Surrogate-model predictions

1. 4H-SiC, Ta_{Si}-V_{Si} pair: ML-predicted HSE06 pairing energy (isolated defects minus complex) for (Ta_{Si}-V_{Si})⁰ from Ta_{Si}⁺ + V_{Si}⁻ 1.2 eV
2. wurtzite GaN, B_{Ga}-Mo_{Ga} pair: ML-estimated HSE06 (remark: shallow levels aren't counted) (3+/2+) level relative to the valence band maximum 0.88 eV
3. monoclinic HfO2 in P21/c, interstitial Br (Br_{i}) diffusion, q=+3: estimated r2SCAN migration barrier 2.4 eV
4. w-AlN, Ga_{N}-Sn_{Al} pair: ML-predicted HSE06 pairing energy (isolated defects minus complex) for (Ga_{N}-Sn_{Al})⁻ from Ga_{N}²⁻ + Sn_{Al}⁺ 2.23 eV
5. A-type La2O3, Cu_{i}-H_{i} pair: ML-estimated HSE06 pairing energy (isolated defects minus complex) for Fermi level in the middle of the gap 0.13 eV
6. bixbyite In2O3 in Ia-3, Hf on In's site next to Re on In's site: estimated HSE06 pairing energy (isolated defects minus complex) for (Hf_{In}-Re_{In})⁺ from Hf_{In}⁺ + Re_{In}⁺ + e⁻ -0.17 eV
7. β-Ga2O3 in C2/m, interstitial Ag (Ag_{i}) diffusion, q=+2: ML-estimated r2SCAN migration barrier 0.3 eV
8. alpha-quartz SiO2 in P3221, Ga_{Si}-C_{i} pair: ML-HSE06 (remark: shallow levels aren't counted) (0/-) level relative to the valence band maximum 4.79 eV